Pm-3m VRh3(111) on F-43m InP(110) was studied in ML-r2SCAN+rVV10 with HSE06 band edges (remark: this method failed a lab check), where its n-type Schottky barrier height equals 0.2 eV. Ag1 O8 V2 W1 in Cm was studied in ML-r2SCAN (remark: without LO-TO splitting), where its top zone-centre optical mode equals 967 cm-1. Hg5 Ra4 Th1 in P4/mmm was studied in ML-r2SCAN, where its heat of formation equals -0.4 eV per atom. Within ML-r2SCAN+rVV10, tetragonal FePt(101) covered by cubic NbC(100) (remark: this method failed a lab check) is found to have a separation work of 2.8 J/m². Within ML-PBEsol, the (1 1 3) face of ordered Mg0.75Zn0.25Ga3 in P4/mmm is found to have an E_vac − EF of 4.1 eV. Within ML-r2SCAN, the Ti host with Sr solute at T = 650 K is found to have a free energy of grain boundary segregation of -0.5 eV. Within ML-r2SCAN, Al3 Pu1 in R-3m is found to have a plasma frequency ωp of 1.8 eV. the Ni5Ga3/InAlAs2(001) interface was studied in ML-r2SCAN with HSE06 band edges (remark: this method failed a lab check), where its n-type Schottky barrier height equals 0.6 eV. crystalline Hf3LuC4 in contact with amorphous SiO2 was studied in ML-r2SCAN (remark: a learned potential made the glass; this method failed a lab check), where its effective gate work function φm,eff equals 3.8 eV. The (1 0 4) face of Ca2 In1 Mo1 in P4/mmm was studied in ML-RPBE, where its DFT-RPBE adsorption energy E_ads of N equals -1.2 eV. Within ML-r2SCAN+rVV10, two-layer Sb2S2O (remark: this method failed a lab check) is found to have an interfacial work of separation of 0.35 J/m². The (20-25) surface of InAlSb2 in R3m was studied in ML-r2SCAN, where its valence band maximum below the vacuum level equals 4.9 eV. Au2 Lu1 Sb1 Se1 in P4/mmm was studied in ML-r2SCAN+rVV10, where its plasma frequency ωp equals 3.9 eV. Tl_Pb in O3 Pb1 Ti1 in I4/m was studied in ML-r2SCAN with HSE06 band edges (remark: further charges may be stable), where its trap level Et − Ev (+/0) equals 1.0 eV. Within ML-RPBE, the (0 1 0) face of Ni2 O7 V2 in P-1 is found to have a DFT-RPBE adsorption energy E_ads of H of -0.4 eV. Within ML-r2SCAN, Ba2CaF8 in Cm is found to have a compression modulus of 56 GPa. Within ML-r2SCAN with hybrid band edges, the interface between amorphous Nd0.7Mg0.3O1.35 and 4H-SiC (remark: a learned potential made the glass; this method failed a lab check; 4f levels left out) is found to have a conduction band step from 4H-SiC to Nd0.7Mg0.3O1.35 of -0.1 eV. Within ML-r2SCAN, Hf3Ni on amorphous Al2O3 (remark: a learned potential made the glass) is found to have a work per unit area to separate the interface without relaxation of 3.7 J/m². Within ML-r2SCAN, CuZnGa2S3BN8 in Pc is found to have a r2SCAN electronic dielectric constant of 5.2. Within ML-PBEsol, Li5 Pb6 S20 Sc9 in P312 is found to have a rigidity modulus of 35 GPa. Within ML-r2SCAN, the (11-20) face of ordered Ba0.25Sr0.75Pt2 in R3m is found to have a surface energy per unit area of 1.2 J/m². The (1 1 2) face of Si1 V2 in I4/mcm was studied in ML-PBEsol, where its E_vac − EF equals 4.0 eV. Within ML-r2SCAN+rVV10, Ge7 K2 Pd9 Zr3 in P-6 is found to have a compression modulus of 97 GPa. The Ag–Cu antisite pair in Ag1 Cu1 Sn1 in I4/mmm (charge: 0) was studied in ML-r2SCAN, where its energy cost of swapping two nearby atoms equals 0.2 eV. The (10-10) surface of W2ReC3 in P-6m2 was studied in ML-r2SCAN, where its surface energy per unit area equals 3.7 J/m². P63/mmc Tc(0001) on I-42d ZnSnP2(110) was studied in ML-r2SCAN+rVV10 with HSE06 band edges (remark: this method failed a lab check), where its n-type Schottky barrier height equals 0.7 eV. Li2Zn5TiS8 in P-4 was studied in ML-r2SCAN and r2SCAN+rVV10, where its high-frequency dielectric constant ε∞ equals 5.5. Within ML-r2SCAN, the (110) surface of Pt5B6 in Cmmm is found to have a surface energy per unit area of 1.2 J/m². amorphous WO2.654N0.231 was studied in ML-r2SCAN with HSE06's shift (remark: a learned potential made the glass; this method failed a lab check), where its estimated Tauc gap energy ET equals 3.7 eV. The (01-12) face of Cl6 Li1 Ta1 in R-3 (from the bulk band edges) was studied in ML-r2SCAN, where its valence band maximum below the vacuum level equals 8.2 eV. Within ML-r2SCAN+rVV10, the Cu(111)/BaF2(111) interface (remark: this method failed a lab check) is found to have an ideal work of separation (W_sep) of 0.5 J/m². C4H12HfN in P21/c was studied in ML-r2SCAN+rVV10, where its compression modulus equals 12 GPa.